# Predictions of a model fitted to DFT for materials that may not exist (not calculations)

Task: estimate the ML-r2SCAN result for monoclinic GeRuSiO6 (P21/c) (at a temperature of 300 K).
Answer: isotopically pure lattice thermal conductivity 25.6 W/(m K)

Task: estimate the ML-r2SCAN+rVV10 result for orthorhombic CsTlTe (cesium thallium telluride) (Pnma).
Answer: mean lattice thermal conductivity with one isotope of each element at 300 K by the Boltzmann equation in r2SCAN 0.35 W/(m K)

Task: estimate the ML-r2SCAN result for tetragonal Ga2Ta4Mg3GeN12 (P422) (at a temperature of 300 K).
Answer: isotopically pure lattice thermal conductivity 11.5 W/(m K)

Q: What does ML-r2SCAN+U+rVV10 give for rhombohedral SrMn3Br8 (strontium manganese bromide) (R-3m) (at a temperature of 300 K)?
A: The isotopically pure lattice thermal conductivity is 1.39 W/(m K).